Predictions of a model fitted to DFT for real and hypothetical materials:

Calculations on a-Ca-In-O (cation ratio Ca:In = 84:16) with ML-r2SCAN with HSE06's shift (remark: a learned potential made the glass; this method failed a lab check) yield a refractive index at 633 nm of 1.906. With ML-r2SCAN with HSE06's shift, we obtain for amorphous tantalum titanium tungsten bismuth oxide (Ta0.63Ti0.21W0.08Bi0.08O2.355) (remark: a learned potential made the glass; this method failed a lab check) a refractive index at 633 nm of 2.163. With ML-r2SCAN with HSE06's shift, we obtain for a-(Te0.57Si0.43)O2 (remark: a learned potential made the glass; this method failed a lab check) a refractive index at 633 nm of 1.897. With ML-r2SCAN with HSE06's shift, we obtain for a-(Zr0.51Si0.49)O2 (remark: a learned potential made the glass; this method failed a lab check) a refractive index at 633 nm of 1.829. Calculations on a-Si35.7Mg4O30.2N30.2 with ML-r2SCAN with HSE06's shift (remark: a learned potential made the glass; this method failed a lab check) yield a refractive index at 633 nm of 1.778. Calculations on a-IGTO (Sn:In:Ga = 59:24:17) with ML-r2SCAN with HSE06's shift (remark: a learned potential made the glass; this method failed a lab check) yield a refractive index at 633 nm of 2.068. Calculations on a-H-Zr-W (37 at.% Zr and 25 at.% W, balance H, density 2.154 g/cm³) with ML-r2SCAN with HSE06's shift (remark: a learned potential made the glass; this method failed a lab check) yield a refractive index at 633 nm of 2.614. Calculations on amorphous zinc tin magnesium gallium oxide (Zn0.55Sn0.23Mg0.12Ga0.1O1.28) with ML-r2SCAN with HSE06's shift (remark: a learned potential made the glass; this method failed a lab check) yield a refractive index at 633 nm of 2.005.